Estimated by a model fitted to DFT

cubic Cu(100)/tetragonal CaMoO<sub>4</sub>(001) interface
functional: ML-estimated r2SCAN+rVV10
remark: this method failed a lab check: work of separation
work of separation: 0.9 J/m²

cubic TiC(100)/tetragonal Sr<sub>2</sub>ZnN<sub>2</sub>(001) interface
functional: ML-estimated r2SCAN+rVV10
remark: this method failed a lab check: work of separation
work of separation: 0.7 J/m²

cubic TmAu(110)/cubic YIr<sub>2</sub>(110) interface
functional: ML-estimated r2SCAN+rVV10
work of separation: 3.4 J/m²

rhombohedral BaSiF<sub>6</sub>(11-20)/orthorhombic RuAl<sub>2</sub>(001) interface
functional: ML-estimated r2SCAN+rVV10
work of separation: 0.5 J/m²

Ca(111)/InTaO<sub>4</sub>(010) (wolframite type) interface
functional: ML-estimated r2SCAN+rVV10
remark: this method failed a lab check: a work of adhesion's change between two substrates
work of separation: 2.6 J/m²

rhombohedral NiS(11-20)/hexagonal Ti<sub>3</sub>AlC<sub>2</sub>(0001) interface
functional: ML-estimated r2SCAN+rVV10
work of separation: 4.1 J/m²

Ga(010)/ScB<sub>2</sub>(10−11) (aluminium diboride type) interface
functional: ML-estimated r2SCAN+rVV10
remark: this method has passed no lab check, and failed one on pairs that react
work of separation: 2.3 J/m²

tetragonal MnO<sub>2</sub>(100)/tetragonal InPS<sub>4</sub>(100) interface
functional: ML-estimated r2SCAN+rVV10
work of separation: 0.5 J/m²